Surrogate-model predictions for real and hypothetical materials.

With ML-r2SCAN+U, we obtain for Rb2PuTi2O4F7 (C2/m, #12) an estimated electronic band gap of 2.10 eV. With ML-r2SCAN meta-GGA, we obtain for PbScO(BO3) (Pbcn, #60) an effective mass of a hole (m*h) of 1.60 m0. Calculations on Be3Cr4(PO4)6 (I4/m, #87) (at 300 K) with ML-r2SCAN+U yield a lattice contribution to thermal conductivity in the isotopically pure limit of 12.3 W/m·K. Calculations on the (112) surface of LiMnO2 (C2/c) with ML-r2SCAN+U yield a surface energy γ of 0.85 J m⁻². Calculations on Fm-3m CaS(100) on Fm-3m MgO(100), fit 2 with ML-r2SCAN+rVV10 (remark: this method failed a lab check) yield a work per unit area to separate the interface into two free surfaces of 0.42 J m⁻². With ML-r2SCAN+rVV10, we obtain for LiTlNbCl6 (P-31c, #163) a formation energy from the elements of -1.61 eV atom⁻¹. With ML-r2SCAN+D3, we obtain for amorphous Te-Se-Ga-Sb (33 at.% Se, 17 at.% Ga and 3 at.% Sb, balance Te) (remark: a learned potential made the glass) an estimated electronic gap not counting tail states of 1.02 eV. With ML-r2SCAN+rVV10, we obtain for PaNbSnO7 (Pmn21) a compression modulus of 183 GPa. Calculations on amorphous Se-Sb (41 at.% Sb, balance Se) with ML-r2SCAN+rVV10 (remark: a learned potential made the glass) yield a mass density (ρ) of 5.22 g/cm^3. With ML-r2SCANh, we obtain for InMg4Ga7Sn4N16 (I-4, #82) an estimated electronic band gap of 2.21 eV. Calculations on the Zr5Ge3/CdS(000-1) contact with ML-r2SCAN with HSE06 band edges (remark: this method failed a lab check) yield an n-SBH of 0.28 eV. Calculations on amorphous Ti68Co32 oxide with ML-r2SCAN+rVV10 (remark: a learned potential made the glass) yield a mass density (ρ) of 4.31 g/cm^3.